A fitted model's guesses for possibly hypothetical materials (not first-principles results)

Crystal	Method	Free energy of segregation to grain boundaries [eV]
Cu(Se) alloy at 900 K	ML-r2SCAN meta-GGA	-0.78
W(I) alloy at 550 K	ML-r2SCAN meta-GGA	-2.37
Rh(Hf) alloy at 600 K	ML-r2SCAN meta-GGA	-0.35
Co(Sn) alloy at 600 K	ML-r2SCAN meta-GGA	-0.65
Hg in Cu at 850 K	ML-r2SCAN meta-GGA	-0.51
Ni(Mn) alloy at 650 K	ML-r2SCAN meta-GGA	-0.21
Al(Nb) alloy at 650 K	ML-r2SCAN meta-GGA	-0.37
Sn in Ag at 700 K	ML-r2SCAN meta-GGA	-0.14
Cu(Tl) alloy at 750 K	ML-r2SCAN meta-GGA	-0.73
Ru(Mo) alloy at 500 K	ML-r2SCAN meta-GGA	-0.16
Re in Ta at 450 K	ML-r2SCAN meta-GGA	-0.17
Al(Y) alloy at 900 K	ML-r2SCAN meta-GGA	-0.90